These calculated values have been blurred a little, so none is exact.

Within the approximate HSE06+SOC approximation, the ΔΦ_Bn for the Al-for-Si substitution at plane 4, site 1 (4-fold coordinated by Si) in a-Mo0.33Si0.67-on-Si contact sample 1 takes the value about 0.6 eV.
Our approximate r2SCAN+rVV10 estimate of the work of separation for a F-43m BP (111)B/P6_3mc ZnO (0001)A stack is 3.23 J m-2.
Applied to B incorporated on the Si sublattice next to O incorporated on the C sublattice in 4H-SiC, approximate r2SCAN gives the (1+/0) defect level above the top of the valence band as about 2.4 eV.
We report the approximate HSE06 ΔE_m for 3D migration for interstitial He diffusion in Cu2O (No. 224, cuprite, neutral charge state) as 0.55 eV.
We consider N on O's site next to Ti on Ga's site in β-Ga2O3 (C2/m) (remark: at or just beyond a band edge in HSE06), for which the approximate HSE06 (0/1-) defect level below the bottom of the conduction band is -0.2 eV.
The valence band step from Zn0.1875Mg0.8125S0.625Te0.375 to Cd0.75Mg0.25S that approximate HSE06+SOC assigns to the CdMgS (Cd fraction 0.75)/Zn0.1875Mg0.8125S0.625Te0.375 heterojunction on InP(001) is about -1.17 eV.
Turning to a substitutional antimony impurity at the amorphous-Ti0.50Si0.50-on-Si contact (sample 7, atomic plane 1, Si site 1, first shell of 3 Ti and 3 Si), the approximate r2SCAN (VASP, relaxed) ΔΦ_Bn amounts to 0.0 eV.
Next is interstitial In diffusion in SiC (No. 186, 4H, 1+ charge state), where approximate HSE06 puts the migration barrier within the (0 0 1) plane at about 3.75 eV.
The approximate HSE06 value of the E(In site, bulk In0.5Ga0.5As) − E(main interface site) for an interfacial Si impurity occupying the Al, Ga or In site in the In0.5Al0.5As-on-In0.5Ga0.5As(001) heterostructure (at a coverage of 1.44 × 10¹⁴ atoms cm⁻²) is 0.0 eV.
Evaluating the metastable (1+/0) defect level below the bottom of the conduction band for Hf on La's site next to interstitial H in hexagonal La2O3 (P-3m1) with approximate HSE06 gives about 3.6 eV.
Within approximate HSE06, the ΔE_m for 3D migration for interstitial P diffusion in ZnO (5+ charge state) (remark: r2SCAN's barrier changed by +0.45 eV from the smaller supercell to the larger, so it may not be converged in the cell's size; In r2SCAN another form that isn't compact lies up to 0.2 eV below the one that the barrier counts from) comes to about 2.41 eV.
System: Al incorporated on the Hf sublattice next to Ti incorporated on the Hf sublattice in HfZrO4 (No. 7, compositionally ordered alloy) (remark: Al_Hf–Ti_Hf can rearrange into a lower defect); functional: approximate HSE06; complex binding energy (positive if bound) for neutral defects: about -0.17 eV.
System: Al incorporated on the Si sublattice next to O incorporated on the C sublattice in 4H-SiC; functional: approximate r2SCAN; (1+/0) defect level above the top of the valence band: about 2.2 eV.
Result for the Cu(Hg) alloy at 650 K, approximate r2SCAN level, minimum segregation energy: -0.6 eV.
At the approximate r2SCAN level, the energy to transfer the dopant from the Si0.5Ge0.5 interior to the interface for an interfacial Te_Ge or Te_Si defect in the Si0.5Ge0.5/Si(001) heterostructure (at a coverage of 1.69 × 10¹⁴ atoms cm⁻²) (remark: the alloy is an ordered stand-in) is about -0.08 eV.
The approximate r2SCAN+rVV10 data give the work of separation for a Cmc2_1 Al4CO4 (110)/Pnma YAlO3 (110) stack as about 1.60 J m-2.
